Rough figures, taken from calculations and perturbed at random

{"formula": "Hf0.5Zr0.5O2 in hafnia's polar orthorhombic form, with Hf and Zr in alternate (001) planes", "case": "1NN complex of the Y_Hf substitutional defect with one Mg atom in place of a host Hf atom", "xc": "approximate HSE06", "remark": "Mg_Hf–Y_Hf can rearrange into a lower defect", "thermodynamic charge transition level (0/-1) from the valence band [eV]": 0.84}
{"formula": "monoclinic HfO2", "sg": "P21/c", "case": "vacancy on the O sublattice in the first coordination shell of the Nb_Hf substitutional defect", "xc": "approximate HSE06", "binding energy with pair and constituents neutral [eV]": 0.59}